Values estimated by a neural network for known or invented materials (not calculations):

When Fm-3m Fe3Si(111) on P6/mmm SrPd5(0001) is calculated with ML-r2SCAN+rVV10 (remark: this method failed a lab check), the work of separation is 4.44 J m-2.
We ran ML-r2SCAN+rVV10 on a Pm-3m ScPd3(100)/I-4 Cu2ZnSnS4(100) junction (remark: this method failed a lab check) and found that its work of separation is 2.26 J m-2.
We ran ML-r2SCAN+rVV10 on Fm-3m Pt(111) on Im-3m W(110), fit 3 (remark: this method failed a lab check) and found that its work of separation is 5.77 J m-2.
When a P6/mmm LaCu2(0001)/R3c LiTaO3(11-20) junction is calculated with ML-r2SCAN+rVV10 (remark: this method failed a lab check), the work of separation is 1.65 J m-2.
We ran ML-r2SCAN+rVV10 on a Pm-3m RbAu(110)/R-3m RbLaO2(10-14) junction (remark: this method failed a lab check) and found that its work of separation is 0.44 J m-2.
We ran ML-r2SCAN+rVV10 on a P42/mnm GeO2(110)/Pnma YCuS2(100) junction (remark: this method failed a lab check) and found that its work of separation is 1.05 J m-2.
When a P42/mnm ZnF2(110)/F-43m GaAs(110) junction is calculated with ML-r2SCAN+rVV10 (remark: this method failed a lab check), the work of separation is 0.71 J m-2.
We ran ML-r2SCAN+rVV10 on I4/mmm SrGa4(101) on P6/mmm YCu5(0001) (remark: this method failed a lab check) and found that its work of separation is 2.50 J m-2.
When Fm-3m RbF(100) on F-43m AlP(100) is calculated with ML-r2SCAN+rVV10 (remark: this method failed a lab check), the work of separation is 0.90 J m-2.
When a R-3m CsICl2(11-20)/F-43m InSb(100) junction is calculated with ML-r2SCAN+rVV10 (remark: this method failed a lab check), the work of separation is 0.49 J m-2.
When a Fm-3m Ba2MgWO6(100)/I-42d MgGeAs2(001) junction is calculated with ML-r2SCAN+rVV10 (remark: this method failed a lab check), the work of separation is 1.35 J m-2.
When a P-3m1 Ta2C(0001)/Cc Ga2Se3(010) junction, fit 2 is calculated with ML-r2SCAN+rVV10 (remark: this method failed a lab check), the work of separation is 2.59 J m-2.